{"compound": "ZnSTe (Te content 50%)/CdMgS (Cd content 25%) heterojunction, pseudomorphic on InAs₀.₃₁₂₅P₀.₆₈₇₅(110)", "method": "ML-HSE06 with spin–orbit coupling", "remark": "this method failed a lab check", "barrier height for holes going from ZnS₀.₅Te₀.₅ to Cd₀.₂₅Mg₀.₇₅S [eV]": 1.55}
{"compound": "GaAsSb (Sb content 68.75%)/In₀.₆₈₇₅Al₀.₃₁₂₅As₀.₀₆₂₅P₀.₉₃₇₅ heterojunction, pseudomorphic on In₀.₁₂₅Al₀.₈₇₅Sb(001)", "method": "ML-HSE06 with spin–orbit coupling", "remark": "this method failed a lab check", "barrier height for holes going from GaAs₀.₃₁₂₅Sb₀.₆₈₇₅ to In₀.₆₈₇₅Al₀.₃₁₂₅As₀.₀₆₂₅P₀.₉₃₇₅ [eV]": 0.72}
{"compound": "GaAsSb (Sb content 87.5%)/In₀.₁₂₅Al₀.₆₈₇₅Ga₀.₁₈₇₅Sb heterojunction, pseudomorphic on In₀.₁₂₅Al₀.₈₇₅As(110)", "method": "ML-HSE06 with spin–orbit coupling", "remark": "this method failed a lab check", "barrier height for holes going from GaAs₀.₁₂₅Sb₀.₈₇₅ to In₀.₁₂₅Al₀.₆₈₇₅Ga₀.₁₈₇₅Sb [eV]": 0.14}
{"compound": "In₀.₆₂₅Al₀.₁₂₅Ga₀.₂₅P/HgCdS (Hg content 25%) heterojunction, pseudomorphic on InP(001)", "method": "ML-HSE06 with spin–orbit coupling", "remark": "this method failed a lab check", "barrier height for holes going from In₀.₆₂₅Al₀.₁₂₅Ga₀.₂₅P to Hg₀.₂₅Cd₀.₇₅S [eV]": 0.69}
{"compound": "GaAs/AlAs0.25P0.75 on GaAs0.5625P0.4375(001)", "method": "ML-HSE06 with spin–orbit coupling", "remark": "this method failed a lab check", "barrier height for holes going from GaAs to AlAs₀.₂₅P₀.₇₅ [eV]": 1.02}
{"compound": "Al0.75Ga0.25As/In0.5Al0.1875Ga0.3125P on GaAs(110)", "method": "ML-HSE06 with spin–orbit coupling", "remark": "this method failed a lab check", "barrier height for holes going from Al₀.₇₅Ga₀.₂₅As to In₀.₅Al₀.₁₈₇₅Ga₀.₃₁₂₅P [eV]": 0.17}
{"compound": "In₀.₃₁₂₅Al₀.₆₈₇₅As₀.₁₂₅P₀.₈₇₅/In₀.₁₂₅Ga₀.₈₇₅As₀.₃₁₂₅P₀.₆₈₇₅ heterojunction, pseudomorphic on Ge(110)", "method": "ML-HSE06 with spin–orbit coupling", "remark": "this method failed a lab check", "barrier height for holes going from In₀.₃₁₂₅Al₀.₆₈₇₅As₀.₁₂₅P₀.₈₇₅ to In₀.₁₂₅Ga₀.₈₇₅As₀.₃₁₂₅P₀.₆₈₇₅ [eV]": -0.50}
{"compound": "InGaP (In content 18.75%)/In₀.₅Ga₀.₅As₀.₁₂₅P₀.₈₇₅ heterojunction, pseudomorphic on Al₀.₄₃₇₅Ga₀.₅₆₂₅As(001)", "method": "ML-HSE06 with spin–orbit coupling", "remark": "this method failed a lab check", "barrier height for holes going from In₀.₁₈₇₅Ga₀.₈₁₂₅P to In₀.₅Ga₀.₅As₀.₁₂₅P₀.₈₇₅ [eV]": 0.02}